{"compound": "Ga1 Na1 O4 Si1", "space_group": "Cc", "method": "ML-DFT (r2SCAN)", "ΔEf [eV atom⁻¹]": -2.52}
{"compound": "CuGaS2(101)/Cs2P3(001) heterojunction", "method": "ML-r²SCAN+rVV10 with HSE06 band edges", "valence band step from Cs2P3 to CuGaS2 [eV]": -1.81}
{"compound": "Co(0001) bonded to anatase-type TiO2(001)", "method": "ML-r²SCAN+rVV10", "remark": "this method failed a lab check", "ideal work of separation [J/m²]": 1.46}
{"compound": "In1 Ir1 Mg1", "space_group": "P42/mmc", "method": "ML-DFT (r2SCAN)", "ħω_p [eV]": 5.54}
{"compound": "Hf63 Sn1", "space_group": "Fmm2", "method": "ML-DFT (r2SCAN)", "bulk modulus B0 [GPa]": 114}
{"compound": "In0.4375Al0.1875Ga0.375As0.5Sb0.5–In0.375Al0.5Ga0.125As0.5Sb0.5 heterointerface, (110) orientation, at the in-plane lattice constant of InP", "method": "ML-HSE06 + spin-orbit coupling", "remark": "this method failed a lab check", "valence band step from In0.375Al0.5Ga0.125As0.5Sb0.5 to In0.4375Al0.1875Ga0.375As0.5Sb0.5 [eV]": 0.15}
{"compound": "monolayer Bi2Se3 on Ti(11-20)", "method": "ML-r²SCAN+rVV10 with HSE06 band edges", "remark": "this method failed a lab check", "n-type SBH [eV]": -0.49}
{"compound": "GaAs–In0.5Al0.5P heterointerface, (001) orientation, at the in-plane lattice constant of GaAs0.4375P0.5625", "method": "ML-HSE06 + spin-orbit coupling", "remark": "this method failed a lab check", "conduction band step from GaAs to In0.5Al0.5P [eV]": -0.13}
{"compound": "InP/Al0.4375Ga0.5625As0.4375Sb0.5625 on InP(110)", "method": "ML-HSE06 + spin-orbit coupling", "remark": "this method failed a lab check", "conduction band step from InP to Al0.4375Ga0.5625As0.4375Sb0.5625 [eV]": 0.61}
{"compound": "WSe2(0001)/rhombohedral LaAlO3(10-14) heterojunction, coincidence cell 2", "method": "ML-r²SCAN+rVV10 with HSE06 band edges", "valence band step from LaAlO3 to WSe2 [eV]": 2.41}
{"compound": "Rb1 S2 Sc1", "space_group": "R-3m", "system": "absolute temperature 300 K", "method": "ML-DFT (r2SCAN)", "isotope-pure lattice thermal conductivity (LTC) [W/(m·K)]": 4.5}
{"compound": "Ni4 Ru1 Zn5", "space_group": "Pmmm", "method": "ML-DFT (r2SCAN)", "modulus of elasticity in shear [GPa]": 71}
{"compound": "In0.5Ga0.5As–InAs heterointerface, (001) orientation, at the in-plane lattice constant of InP", "method": "ML-HSE06 + spin-orbit coupling", "remark": "this method failed a lab check", "conduction band step from In0.5Ga0.5As to InAs [eV]": -0.19}
{"compound": "Sr2La5Si4Ag13", "space_group": "I4/mmm", "method": "ML-DFT (r2SCAN)", "estimated band gap Eg [eV]": 0.00}
{"compound": "RbCl(100) on WC(10-10)", "method": "ML-r²SCAN+rVV10", "remark": "this method failed a lab check", "ideal work of separation [J/m²]": 0.31}
{"compound": "F2 Ge2 S1(0001) surface", "space_group": "P-3m1", "method": "ML-DFT (r2SCAN)", "surface energy γ [J/m²]": 0.03}
{"compound": "Ga(010) on BaO(001) (rock salt structure)", "method": "ML-r²SCAN+rVV10 with HSE06 band edges", "n-type SBH [eV]": 1.33}
{"compound": "amorphous La64Hf26Ba10 oxynitride with 48% N", "method": "ML-r²SCAN+rVV10", "remark": "a learned potential made the glass", "formation energy per atom [eV atom⁻¹]": -2.56}
{"compound": "Fe1 La3 O6", "space_group": "Cmc21", "method": "ML-DFT (r2SCAN)", "static dielectric constant": 17.6}
{"compound": "Al2 O6 Sr3(10-1) surface", "space_group": "P21", "method": "ML-r²SCAN+rVV10", "ionization potential [eV]": 4.32}
{"compound": "SrHfO3/CaHf0.5Ti0.5O3 on KTaO3(001)", "method": "an ML model of a dielectric-dependent hybrid + spin-orbit coupling", "remark": "this method failed a lab check", "conduction band step from SrHfO3 to CaHf0.5Ti0.5O3 [eV]": -1.26}
{"compound": "Ni0.85Al0.08Zr0.07 glass", "method": "ML-DFT (r2SCAN)", "remark": "a learned potential made the glass; the modulus is about 15% above a fully relaxed glass's", "Young's modulus of elasticity [GPa]": 125}
{"compound": "Al5NbN6", "space_group": "C2/m", "method": "ML-hybrid DFT (HSE06)", "estimated band gap Eg [eV]": 0.65}
{"compound": "F2 S2 Th1", "space_group": "C2/m", "method": "ML-r²SCAN+rVV10", "hole effective mass [m₀]": 1.81}